Throughout this document, values are a machine-learned model's estimates of what the named functional would produce, not calculations or measurements. Some random noise has been added.

For Be on a host lattice site located at the Si(001)/Ba (bcc) boundary (remark: an idealized interface), the interface segregation energy (lowest-energy interface site minus semiconductor bulk site) expected from surrogate r2SCAN is about -1.39 eV.
Next is an interstitial O atom at the interface of Al on Ge(111) (remark: an idealized interface), where surrogate r2SCAN puts the interfacial dopant segregation energy at -2.7 eV.
Surrogate r2SCAN predicts the best-site segregation energy (interface minus semiconductor interior) for interstitial F placed at the Rh2Sb-on-Si(001) interface (remark: an idealized interface) to be -1.33 eV.
The table lists the surrogate r2SCAN segregation energy (best interface site versus semiconductor bulk, negative values favour pile-up) for Zn substituting for Si at the interface of SiGe(110) with an overlayer of PdTe2 (remark: an idealized interface) as -0.58 eV.
The predicted segregation energy for the Nb interstitial at the plane of contact between Sc2Pt and Si(110) (remark: an idealized interface), using surrogate r2SCAN, is -2.1 eV.
Here the segregation energy (dopant energy at the best interface site minus that inside the semiconductor) for the Zn_Si substitutional defect located at the Si(001)/V2H boundary (remark: an idealized interface) is given by surrogate r2SCAN as -1.5 eV.
Surrogate r2SCAN predicts the interfacial dopant segregation energy for a single Ga atom replacing Si at the interface between amorphous AlO1.29N0.14 and Si(001) (remark: an idealized interface; a learned potential made the glass) to be 0.2 eV.
The surrogate r2SCAN bulk-to-interface segregation energy for an interstitial Zn atom at the boundary between SiGe(001) and a film of Hf2Si (CuAl2 type) (remark: an idealized interface) is -2.61 eV.
If surrogate r2SCAN is used for an interstitial Cr atom where RhSn2 meets Si(111) (remark: an idealized interface), the resulting dopant segregation energy is -1.5 eV.
Within the surrogate r2SCAN approximation, the segregation energy (negative when the best interface site is more stable than a site inside the semiconductor) for one N atom in an interstitial position at the junction of PtSn2 and Si(001) (remark: an idealized interface) takes the value -2.92 eV.
According to surrogate r2SCAN, the dopant segregation energy for Ni3Si on Ge(001) with one Cu atom in an interstitial position at the interface (remark: an idealized interface) equals about -2.03 eV.
System: an interface between Cr3Si and SiGe(110) containing an extra Fe atom between lattice sites (remark: an idealized interface); functional: surrogate r2SCAN; energy of segregation (dopant at the optimal interface site minus dopant in the semiconductor): -3.4 eV.
Surrogate r2SCAN puts the interfacial segregation energy for HfRh (relaxed from COD 1522742) on Si(111) with C on the Si sublattice at the interface (remark: an idealized interface) at -0.6 eV.
